Rough figures, taken from calculations and perturbed at random.

With exchange and correlation described by approximate DFT-r2SCAN, the lowest energy found relative to the nearest pair (charge -2, 4.54 Å apart) for the complex formed by an Al substitutional on Hf and an Al substitutional on Hf in monoclinic hafnia is about 0.06 eV.
Result for Ir with Br in solid solution (400 K), approximate DFT-r2SCAN level, segregation energy at the deepest site: -2.35 eV.
Note on the S-decorated (10-15) grain boundary of Ru (interstitial site no. 2): segregation energy per defect with approximate DFT-r2SCAN is -1.70 eV.
When As migration by the interstitial mechanism in ZrO2 (P21/c, monoclinic, charge +5) is treated with approximate DFT-r2SCAN, the migration barrier (along [1 0 1]) is about 2.61 eV.
Using approximate DFT-r2SCAN, we find that the segregation energy (from the interior of GaAs) for P in place of As at the interface of Al0.5Ga0.5As on GaAs(001) (0.78×10¹⁴ per cm²) is -0.1 eV.
In this work, the conduction offset (film less substrate) for I-4 ZnIn2Te4(100) on F-43m AlSb(100) at the approximate r2SCAN+rVV10 with HSE06 band edges level is about -0.3 eV.
Result for the complex formed by a N substitutional on O and a Mg substitutional on Zn in monoclinic IGZO (P2/m, atomically ordered alloy) (remark: Mg_Zn–N_O(+4) has rearranged away from the named sites; Mg_Zn–N_O(+4) may not be converged), approximate DFT-HSE06 level, metastable transition level below conduction band (+4/+3): 1.92 eV.
With the approximate DFT-r2SCAN functional, the vacancy formation energy for V<sub>Rh</sub>-mediated W<sub>Rh</sub> diffusion in rhodium metal works out to 2.73 eV.
The segregation energy (from the interior of Ge) obtained with approximate DFT-r2SCAN for substitutional S on the Ge site at the GaAs/Ge(001) interface (at a coverage of 0.78 × 10¹⁴ atoms cm⁻²) is about -0.77 eV.
The approximate DFT-r2SCAN number for the solute-vacancy binding energy (positive if they attract) of V<sub>Nb</sub>-mediated Zn<sub>Nb</sub> diffusion in niobium metal is about 0.35 eV.
This section concerns V<sub>Ni</sub>-mediated Mn<sub>Ni</sub> diffusion in nickel, whose activation energy of diffusion in approximate DFT-r2SCAN is about 2.72 eV.
Question: For interstitial Br (Br<sub>i</sub>) diffusion in zircon-type hafnium orthosilicate (1- charge state) (remark: In r2SCAN a form with the displaced host atom further from the guest, or the host further rearranged, lies up to 1.1 eV below the lowest compact form), what is the upper bound on the migration barrier (in all three dimensions) in approximate DFT-r2SCAN? Answer: about 1.14 eV.
The approximate HSE06 (VASP, unrelaxed) data give the shift of the electron barrier for the a-Ti<sub>0.50</sub>(Si,Ge)0.50/Si<sub>0.5</sub>Ge<sub>0.5</sub> interface with Se replacing Si in the amorphous film (site 1, neighboring 3 Ge and 1 Si, wide sample 1) as about -0.34 eV.
